Surrogate-model predictions (not simulated directly).

[ML-r2SCAN] Ca1 Mg3 Pd2 (Pmc2₁): hyperbolic bandwidth = 0.000 eV
[ML-r2SCAN] ZrCu2Al4 (P21/m): hyperbolic bandwidth = 0.000 eV
[ML-r2SCAN] Ga1 Ru3 Y2 (P6₃/mmc): hyperbolic bandwidth = 0.000 eV
[ML-r2SCAN+rVV10] Ba1 Bi1 Cu1 Ge1 (P4/nmm): hyperbolic bandwidth = 0.807 eV
[ML-r2SCAN] Ga3 La3 Pd1 Si2 (P-62m): hyperbolic bandwidth = 0.000 eV
[ML-r2SCAN] LaRu2Gd2B (P4/mmm): hyperbolic bandwidth = 0.000 eV
[ML-r2SCAN] Cu6 Ge6 Sn1 (Immm): hyperbolic bandwidth = 0.000 eV
[ML-r2SCAN] Al9 Co2 La1 (I4₁/amd): hyperbolic bandwidth = 0.000 eV
[ML-r2SCAN] Ag6 Ni9 Sr4 Ti3 (P2): hyperbolic bandwidth = 0.000 eV
[ML-r2SCAN] Ge5 Hf2 Mg2 Zn2 (R32): hyperbolic bandwidth = 0.000 eV
[ML-r2SCAN] Ag1 Ca4 In3 (P4/mmm): hyperbolic bandwidth = 0.000 eV
[ML-r2SCAN] Ag6 In2 La3 Sb8 Sc1 (P-4m2): hyperbolic bandwidth = 0.178 eV
[ML-r2SCAN] Zr2ZnSn3 (P63/mmc): hyperbolic bandwidth = 0.000 eV
[ML-r2SCAN] Ca3 Ge8 Ir3 (C2/m): hyperbolic bandwidth = 0.000 eV
[ML-r2SCAN] Cu6 Rh2 Si12 Yb9 Zn4 (Immm): hyperbolic bandwidth = 0.000 eV
[ML-r2SCAN] Ca2Au4InSi3 (P-1): hyperbolic bandwidth = 0.000 eV